Surrogate-model predictions for possibly hypothetical materials:

## CuO7Ta2Zn (P4/nmm)
ML-r2SCAN+U results
energy of zero-point lattice vibrations: 65 meV atom⁻¹